Output of a DFT surrogate for known or invented materials (not first-principles results).

ML-r²SCAN run on NbCrCuSn2Ir(011) surface [Pnma, no. 62] finished: surface energy per unit area = 1.3 J/m2
ML-r²SCAN run on La3Ga4Ru2Pt16(110) surface [P4/mbm, no. 127] finished: surface energy per unit area = 1.6 J/m2